Surrogate-model predictions

monoclinic AlNbO$_{4}$ (001) on top of tetragonal CuInS$_{2}$ (101); ML-estimated r²SCAN+rVV10; separation work: 0.48 J/m2
La (001)/Mo-terminated CuAl2-type Mo$_{2}$B (001) stack; ML-estimated r²SCAN+rVV10 (remark: this method has passed no lab check, and failed one on pairs that react); ideal work of separation (W$_{sep}$): 2.9 J/m2
P63/mmc CuScO2(11-22) on Fm-3m Na2O(110); ML-estimated r²SCAN+rVV10; separation work: 1.59 J/m2
Cmcm YGe3(010) on Fm-3m NaCl(100); ML-estimated r²SCAN+rVV10 (remark: this method failed a lab check: work of separation); separation work: 0.85 J/m2
cubic YB$_{12}$ (111) on top of hexagonal Pt$_{2}$Si$_{3}$ (0001); ML-estimated r²SCAN+rVV10; separation work: 2.99 J/m2
Fddd TiSi2(111) on P-6m2 GaSe(0001); ML-estimated r²SCAN+rVV10 (remark: this method failed a lab check: work of separation); separation work: 0.29 J/m2
cubic Ir (100) on top of tetragonal CuMnAs (001); ML-estimated r²SCAN+rVV10; separation work: 5.36 J/m2
CuAu-I-type MnPt (001) on top of cubic CaSe (100); ML-estimated r²SCAN+rVV10 (remark: this method failed a lab check: work of separation); separation work: 1.35 J/m2
tetragonal Sn (101) on top of hexagonal Hf (10$\bar{1}$1); ML-estimated r²SCAN+rVV10; separation work: 3.1 J/m2
Fm-3m NaI(100) on F-43m GaN(111)A; ML-estimated r²SCAN+rVV10; separation work: 0.61 J/m2
L12 TmIn$_{3}$ (100) on top of cubic YZn (110); ML-estimated r²SCAN+rVV10; separation work: 2.14 J/m2
hexagonal NiSb (0001) on top of m-LaVO$_{4}$ (010); ML-estimated r²SCAN+rVV10 (remark: this method failed a lab check: work of separation); separation work: 1.23 J/m2
orthorhombic Hf$_{3}$AlN (010) on top of hexagonal La (0001); ML-estimated r²SCAN+rVV10; separation work: 2.55 J/m2
hexagonal La (0001) on top of cubic Co$_{2}$MnSi (110); ML-estimated r²SCAN+rVV10; separation work: 3.06 J/m2
hexagonal Ti$_{2}$AlC (0001) on top of CsCl-type ErMg (100); ML-estimated r²SCAN+rVV10; separation work: 2.91 J/m2
monoclinic Pt$_{3}$Si (11$\bar{1}$) on top of hexagonal La (0001); ML-estimated r²SCAN+rVV10; separation work: 3.84 J/m2